# Surrogate-model predictions for materials that may not exist

Formula & Symmetry & Functional & Average interband contribution to Im(ε) in the 800–2500 nm range \\
\hline
CuInSn & F$\bar{4}$3m & ML-r2SCAN & 30 \\
La$_2$MgNi$_3$Ga$_4$ & Cmmm & ML-r2SCAN & 39 \\
DyMg15InAg3C4 & P1 & ML-r2SCAN & 41 \\
Y$_2$ZnSi$_4$Pt & I4$_1$/amd & ML-r2SCAN & 33 \\
Ba$_7$Sr$_8$P$_5$N$_4$ & P$\bar{3}$m1 & ML-r2SCAN & 1 \\
HfNi$_4$Pd$_3$ & P4/mmm & ML-r2SCAN & 48 \\
TcSn$_2$Bi$_4$ & C2/m & ML-r2SCAN & 39 \\
RhPd$_2$Te$_6$ & C2/m & ML-r2SCAN+rVV10 & 38 \\